Rough figures, taken from calculations and perturbed at random

* 4H-SiC (P63mc), B_Si-H_i pair: approximate HSE06 pair binding energy (B_Si(-1) + H_i(0) → B_Si–H_i(-1)) 1.48 eV